Estimated by a model fitted to DFT

ML-estimated HSE06 run on 4H-SiC in P6₃mc, #186, N diffusing interstitially, charge state +3 finished: migration barrier = 1.74 eV
ML-r2SCAN run on AlN in P63mc, Sc migration by the interstitial mechanism, wurtzite, charge +3 finished: migration barrier = 1.71 eV